# Estimates from a network trained on simulations

Within ML-r2SCAN meta-GGA, Y3C [No. 166] is found to have an interband ε2 (3 eV) of 8.9. Within ML-r2SCAN meta-GGA, Si3WNi12 [P4/mmm] is found to have an interband ε2 (3 eV) of 14.5. MgRh3Sb2 [No. 12] was studied in ML-r2SCAN meta-GGA, where its interband ε2 (3 eV) equals 11.4. Within ML-r2SCAN+rVV10, Hg5SeS4 [No. 156] is found to have an interband ε2 (3 eV) of 5.49. Within ML-r2SCAN meta-GGA, Y2Pt4AgGa3 [No. 115] is found to have an interband ε2 (3 eV) of 9.8. Within ML-r2SCAN meta-GGA, Ti4ZnGaAg2 [No. 187] is found to have an interband ε2 (3 eV) of 11.7. Within ML-r2SCAN meta-GGA, Ti2VSn2C2 [P-3m1] is found to have an interband ε2 (3 eV) of 15.7. La3Ga [P4/mmm] was studied in ML-r2SCAN meta-GGA, where its interband ε2 (3 eV) equals 9.9. YMg2Au [No. 216] was studied in ML-r2SCAN meta-GGA, where its interband ε2 (3 eV) equals 13.3. ScMg3Ag [No. 62] was studied in ML-r2SCAN meta-GGA, where its interband ε2 (3 eV) equals 9.9. Hf2ON [No. 123] was studied in ML-r2SCAN meta-GGA, where its interband ε2 (3 eV) equals 2.10. LaAgSn [No. 44] was studied in ML-r2SCAN meta-GGA, where its interband ε2 (3 eV) equals 12.9. Mg3In3Al2 [No. 221] was studied in ML-r2SCAN meta-GGA, where its interband ε2 (3 eV) equals 5.91. Within ML-r2SCAN meta-GGA, CaGeSi [R-3m] is found to have an interband ε2 (3 eV) of 19.9. LuNiGe [No. 62] was studied in ML-r2SCAN meta-GGA, where its interband ε2 (3 eV) equals 11.4. LaYHf6 [No. 38] was studied in ML-r2SCAN meta-GGA, where its interband ε2 (3 eV) equals 14.7. Within ML-r2SCAN meta-GGA, Zr4TiZn7 [No. 2] is found to have an interband ε2 (3 eV) of 12.8. MgPdP [Pnma] was studied in ML-r2SCAN meta-GGA, where its interband ε2 (3 eV) equals 12.0. Within ML-r2SCAN meta-GGA, Gd2BC2 [No. 139] is found to have an interband ε2 (3 eV) of 5.64. Within ML-r2SCAN meta-GGA, Mn3CoAl4 [P4/mmm] is found to have an interband ε2 (3 eV) of 13.1. Within ML-r2SCAN+rVV10, CaGaTe2PdSe [No. 123] is found to have an interband ε2 (3 eV) of 8.2. Zr4Rh5Co [No. 111] was studied in ML-r2SCAN meta-GGA, where its interband ε2 (3 eV) equals 18.7. Sr2Y4Bi3N2 [I4/mmm] was studied in ML-r2SCAN+rVV10, where its interband ε2 (3 eV) equals 10.7. Ca2SrNi3Ge4 [No. 115] was studied in ML-r2SCAN meta-GGA, where its interband ε2 (3 eV) equals 6.65. Pd8In2Sn [No. 12] was studied in ML-r2SCAN meta-GGA, where its interband ε2 (3 eV) equals 8.8. PdSc2N2 [No. 139] was studied in ML-r2SCAN meta-GGA, where its interband ε2 (3 eV) equals 5.73. La4ZrMg2 [R-3m] was studied in ML-r2SCAN meta-GGA, where its interband ε2 (3 eV) equals 9.3. Within ML-r2SCAN meta-GGA, La3CuRuPt3 [No. 83] is found to have an interband ε2 (3 eV) of 15.0. WTiGaC [No. 186] was studied in ML-r2SCAN meta-GGA, where its interband ε2 (3 eV) equals 18.1. Within ML-r2SCAN meta-GGA, SrMgGa2 [Pnma] is found to have an interband ε2 (3 eV) of 14.1. Y2Ga [No. 194] was studied in ML-r2SCAN meta-GGA, where its interband ε2 (3 eV) equals 12.4. Within ML-r2SCAN meta-GGA, Ba9Sr3Cu4 [No. 8] is found to have an interband ε2 (3 eV) of 3.91.